At the ML-r2SCAN level, monoclinic Cu6Zn2Ga (C2/m) shows a plasma frequency of 8.29 eV.